Surrogate-model predictions

ML-r2SCAN+rVV10 gives TaTe2(20-1) grown on FeNi3(110) a work of separation W_sep of 1.6 J/m². ML-r2SCAN+rVV10 predicts that Ti(10-10) grown on Sr4As2O(001) (remark: this method failed a lab check: work of separation) has a work of separation W_sep of 1.8 J/m². ML-r2SCAN+rVV10 gives Re(0001) grown on BaMg2P2(0001) (remark: this method failed a lab check: work of separation) a work of separation W_sep of 2.3 J/m². ML-r2SCAN+rVV10 gives the corundum-structured In2O3(01−12)–Bi(0001) interface (remark: this method failed a lab check: a work of adhesion's change between two substrates) a work of separation W_sep of 0.6 J/m². ML-r2SCAN+rVV10 predicts that Ca(001) on N-ended Ti3AlN(001) (antiperovskite structure) (remark: this method has passed no lab check, and failed one on pairs that react) has a work of separation W_sep of 1.4 J/m². ML-r2SCAN+rVV10 gives PrH2(110) grown on CaGeN2(001) (remark: this method failed a lab check: work of separation) a work of separation W_sep of 2.1 J/m². ML-r2SCAN+rVV10 predicts that Ti5Si3(10-11) grown on Ba4As2O(110) (remark: this method failed a lab check: work of separation) has a work of separation W_sep of 1.6 J/m². ML-r2SCAN+rVV10 predicts that Co2AlSi2(11-20) grown on SrTiO3(110) (remark: this method failed a lab check: work of separation) has a work of separation W_sep of 1.3 J/m². ML-r2SCAN+rVV10 predicts that Co2Si(101) grown on ZrN(100) has a work of separation W_sep of 3.5 J/m². ML-r2SCAN+rVV10 gives NdHg(111) grown on Hf2Si(001) a work of separation W_sep of 2.7 J/m². ML-r2SCAN+rVV10 gives P-4m2 AlInAs2(100) [zincblende (110)] on I4/mmm Ba2ZrO4(001) a work of separation W_sep of 0.6 J/m². ML-r2SCAN+rVV10 predicts that Hf(0001) grown on Rb2Se(110) (remark: this method failed a lab check: work of separation) has a work of separation W_sep of 1 J/m². ML-r2SCAN+rVV10 gives YP(100) grown on Co2MnSi(110) a work of separation W_sep of 2 J/m². ML-r2SCAN+rVV10 gives FePt(001) grown on SrNbO3(101) a work of separation W_sep of 3 J/m². ML-r2SCAN+rVV10 predicts that V8N(100) grown on LuNiSb(110) (remark: this method failed a lab check: work of separation) has a work of separation W_sep of 3.6 J/m². ML-r2SCAN+rVV10 gives Immm Rb2PtS2(001) on C2/m As2Te3(201) a work of separation W_sep of 0.4 J/m². ML-r2SCAN+rVV10 predicts that MnSb(10-10) grown on BeO(11-20) (remark: this method failed a lab check: work of separation) has a work of separation W_sep of 0.2 J/m². ML-r2SCAN+rVV10 gives Ti(10-10) grown on AlNbO4(001) (remark: this method failed a lab check: work of separation) a work of separation W_sep of 2 J/m². ML-r2SCAN+rVV10 predicts that the VB(111)–Al(001) interface (remark: this method has passed no lab check, and failed one on pairs that react) has a work of separation W_sep of 3.4 J/m². ML-r2SCAN+rVV10 gives hexagonal Co(10-10) grown on NiSi(111) a work of separation W_sep of 4.2 J/m². ML-r2SCAN+rVV10 predicts that TaP(001) grown on ScNi2(100) has a work of separation W_sep of 4.9 J/m². ML-r2SCAN+rVV10 gives HfC(100) grown on Li3Sb(100) (remark: this method failed a lab check: work of separation) a work of separation W_sep of 1.1 J/m². ML-r2SCAN+rVV10 gives GaF3(10-14) grown on Al2TiO5(010) a work of separation W_sep of 1.5 J/m². ML-r2SCAN+rVV10 gives TiB(001) grown on WB(001) a work of separation W_sep of 5.4 J/m². ML-r2SCAN+rVV10 predicts that Pnnm CaBr2(100) on Fm-3m SrS(100) has a work of separation W_sep of 0.5 J/m². ML-r2SCAN+rVV10 predicts that CdCN2(11-20) grown on Cs2HgO2(110) has a work of separation W_sep of 0.7 J/m². ML-r2SCAN+rVV10 gives Ta(111) grown on CaMg2Bi2(0001) (remark: this method failed a lab check: work of separation) a work of separation W_sep of 2.6 J/m². ML-r2SCAN+rVV10 predicts that RbBr(110) grown on K2SnCl6(110) has a work of separation W_sep of 0.3 J/m². ML-r2SCAN+rVV10 gives NbB(010) grown on Ba2ZrS4(001) (remark: this method failed a lab check: work of separation) a work of separation W_sep of 1.6 J/m². ML-r2SCAN+rVV10 predicts that Pm-3m NiAl(110) on I-42d CuGaSe2(101) (remark: this method failed a lab check: work of separation) has a work of separation W_sep of 1.3 J/m². ML-r2SCAN+rVV10 predicts that CdTe(110) grown on CsAgO(101) has a work of separation W_sep of 0.5 J/m². ML-r2SCAN+rVV10 predicts that RbO(011) grown on CdCl2(0001) has a work of separation W_sep of 0.2 J/m².